Machine-learning estimates, not calculations

* cubic BaSnO₃ (100) on orthorhombic SrHfO₃ (101): ML-predicted r2SCAN+rVV10 work of separation 3.1 J/m²
* Fm-3m ThGe(100) on I4/mmm K2HgO2(001): ML-predicted r2SCAN+rVV10 (remark: this method failed a lab check: work of separation) work of separation 0.42 J/m²
* tetragonal AlGaAs₂ (100) [zincblende (110)] on cubic CdS (110): ML-predicted r2SCAN+rVV10 work of separation 1.62 J/m²
* cementite-type Cr₃C (011) on tetragonal Sr₃Ti₂O₇ (001): ML-predicted r2SCAN+rVV10 (remark: this method failed a lab check: work of separation) work of separation 2.23 J/m²
* hexagonal MoN (101̄1) on tetragonal FeNi (101): ML-predicted r2SCAN+rVV10 work of separation 3.63 J/m²
* Sr(001) on Ta-ended Ta2N(0001) (ε-Fe2N structure): ML-predicted r2SCAN+rVV10 (remark: this method has passed no lab check, and failed one on pairs that react) work of separation 1.85 J/m²
* YAlO₃ (010)/Rh (001) interface: ML-predicted r2SCAN+rVV10 (remark: this method failed a lab check: a work of adhesion's change between two substrates) work of separation 2.38 J/m²
* Pnma LaYO3(001) on C2/m BaBiO3(111): ML-predicted r2SCAN+rVV10 work of separation 1.76 J/m²
* Pm-3m LaMg(110) on Fm-3m Mg2Sn(110): ML-predicted r2SCAN+rVV10 (remark: this method failed a lab check: work of separation) work of separation 1.54 J/m²
* MAX-phase Zr₂InN (0001) on NaCl-type NdTe (100): ML-predicted r2SCAN+rVV10 work of separation 1.94 J/m²
* Ca-ended CaSnO₃ (010)/Ru (0001) interface: ML-predicted r2SCAN+rVV10 (remark: this method failed a lab check: a work of adhesion's change between two substrates) work of separation 1.16 J/m²
* anti-Ruddlesden-Popper Ca₄P₂O (001) on tetragonal MgF₂ (100): ML-predicted r2SCAN+rVV10 work of separation 0.85 J/m²